Estimates for ideal, clean interfaces

MgTe$_{2}$(100) grown on BaNiF$_{6}$(10$\bar{1}$0) | ML-estimated r2SCAN+rVV10 | ideal work of separation (W$_{sep}$): 1 J/m2